Calculated results with some random noise added

## 4H-SiC in P63mc, interstitial C next to interstitial C
approximate HSE06 results
Ec − ε(2+/1+): 2.55 eV